Estimates for ideal, clean interfaces

| crystal | functional | remark | result |
|---|---|---|---|
| AlSb (100) covered by ThSe (100) | surrogate r2SCAN+rVV10 | this method failed a lab check: work of separation | work of interfacial separation 1.27 J/m^2 |
| Cmcm ZrSi2(010) on P21/m ZrS3(001) | surrogate r2SCAN+rVV10 | this method failed a lab check: work of separation | work of interfacial separation 2.05 J/m^2 |
| BeS (111)B covered by trigonal La₂O₃ (0001) | surrogate r2SCAN+rVV10 | - | work of interfacial separation 1.53 J/m^2 |
| Pb (001) deposited on ilmenite-structured ZnTiO₃ (101̄4) | surrogate r2SCAN+rVV10 | this method failed a lab check: a work of adhesion's change between two substrates | work of separation (WoS) 0.49 J/m^2 |
| Au (001) deposited on Hf-terminated orthorhombic perovskite-structured SrHfO₃ (010) | surrogate r2SCAN+rVV10 | this method failed a lab check: a work of adhesion's change between two substrates | work of separation (WoS) 1.06 J/m^2 |
| Ni₂Ge (100) covered by Fe₄N (110) | surrogate r2SCAN+rVV10 | - | work of interfacial separation 4.23 J/m^2 |
| NdRhO₃ (100) covered by CaTiO₃ (001) | surrogate r2SCAN+rVV10 | - | work of interfacial separation 2.95 J/m^2 |
| HfC (100) covered by TaB (001) | surrogate r2SCAN+rVV10 | - | work of interfacial separation 3.01 J/m^2 |
| Ru₂Si (001) covered by MgAg (100) | surrogate r2SCAN+rVV10 | - | work of interfacial separation 2.64 J/m^2 |
| I4/mmm Hf3Te2(001) on Pm-3m RuAl(100) | surrogate r2SCAN+rVV10 | - | work of interfacial separation 2.1 J/m^2 |
| SrHBr (001) covered by CaSO₄ (010) | surrogate r2SCAN+rVV10 | - | work of interfacial separation 0.22 J/m^2 |
| tetragonal GeO₂ (110) covered by ZnSiAs₂ (101) | surrogate r2SCAN+rVV10 | - | work of interfacial separation 0.63 J/m^2 |
| ThS₂ (001) covered by YSi (010) | surrogate r2SCAN+rVV10 | this method failed a lab check: work of separation | work of interfacial separation 1.46 J/m^2 |
| R-3c TeO3(0001) on Pna21 BeSiN2(100) | surrogate r2SCAN+rVV10 | - | work of interfacial separation 3.18 J/m^2 |
| YN (100) covered by RuP₂ (010) | surrogate r2SCAN+rVV10 | - | work of interfacial separation 1.05 J/m^2 |
| KLaO₂ (0001) covered by Cu₃PSe₄ (010) | surrogate r2SCAN+rVV10 | - | work of interfacial separation 0.37 J/m^2 |
| AlSb (111)B covered by Mg₄Nb₂O₉ (0001) | surrogate r2SCAN+rVV10 | - | work of interfacial separation 1.42 J/m^2 |
| Cr (110) deposited on scheelite-structured HfGeO₄ (001) | surrogate r2SCAN+rVV10 | this method failed a lab check: a work of adhesion's change between two substrates | work of separation (WoS) 2.53 J/m^2 |
| Ga₂AsP (100) [zincblende (110)] covered by P₂O₅ (100) | surrogate r2SCAN+rVV10 | - | work of interfacial separation 0.23 J/m^2 |
| P4/mmm MnGa(001) on Fd-3m LuRh2(111) | surrogate r2SCAN+rVV10 | - | work of interfacial separation 4.13 J/m^2 |
| orthorhombic CsPbBr₃ (010) covered by PbClF (001) | surrogate r2SCAN+rVV10 | - | work of interfacial separation 0.33 J/m^2 |
| R32 Ni3S2(01-12) on F-43m InP(110) | surrogate r2SCAN+rVV10 | this method failed a lab check: work of separation | work of interfacial separation 1.42 J/m^2 |
| Ir (110) covered by ErSb (100) | surrogate r2SCAN+rVV10 | - | work of interfacial separation 3.24 J/m^2 |
| V₃Sb (100) covered by fcc Co (111) | surrogate r2SCAN+rVV10 | - | work of interfacial separation 4 J/m^2 |